C9H5ClN2OS (space group P-1) / ML-DFT (r2SCAN) / ε∞: 3.3
BaO2(110)/Si(110) / ML-r2SCAN+rVV10 with HSE06 band edges / barrier height for holes going from BaO2 to Si: -1.7 eV
RbTlCdCl6 (space group P312) / ML-hybrid DFT (HSE06) / estimated E_gap: 3.7 eV
GdMg2Sn (space group I4/mmm) / ML-DFT (r2SCAN) / Drude plasma frequency: 3.7 eV